monoclinic Cs$_3$Ac$_2$NdP$_2$O$_{12}$ (P2$_1$/m, no. 11), temperature: 300 K; ML-r2SCAN+U; κ-weighted median phonon speed: 1.84 km/s
Ba4Sr(O2)5 (I4/m), at 300 K; ML-r2SCAN meta-GGA; κ-weighted median phonon speed: 2.41 km/s
monoclinic RaGd$_2$Tm$_4$Sn$_2$O$_{12}$ (P2$_1$, no. 4), temperature: 300 K; ML-r2SCAN meta-GGA; κ-weighted median phonon speed: 2.20 km/s
K8SnAs4 (Fd-3m), at 300 K; ML-r2SCAN+rVV10; κ-weighted median phonon speed: 1.81 km/s
monoclinic Cu$_3$HfO$_5$ (C2, no. 5), temperature: 300 K; ML-r2SCAN meta-GGA; κ-weighted median phonon speed: 2.65 km/s
monoclinic Ca$_4$HoO(BO$_3$)$_3$ (Cm, no. 8), temperature: 300 K; ML-r2SCAN meta-GGA; κ-weighted median phonon speed: 2.66 km/s
monoclinic CaMgSrCl$_6$ (C2/c, no. 15), temperature: 300 K; ML-r2SCAN+U; κ-weighted median phonon speed: 2.11 km/s
SmNiSb (F-43m), at 300 K; ML-r2SCAN meta-GGA; κ-weighted median phonon speed: 2.31 km/s